Machine-learning estimates, not calculations

Fd-3m YRh2(110) on Fm-3m CdF2(110); surrogate r2SCAN+rVV10 (remark: this method failed a lab check: work of separation); work per unit area to separate the interface into two free surfaces: 2.58 J/m^2